Rough figures, taken from calculations and perturbed at random

| Crystal | Symmetry | Case | Method | Association energy for Sc_Hf(-1) + Ti_Hf(-2) → Sc_Hf–Ti_Hf(-3) [eV] |
|---|---|---|---|---|
| HfO2 | Pca21 | 1NN complex of a single Sc atom replacing Hf with Ti on the Hf sublattice | approximate HSE06 | -0.43 |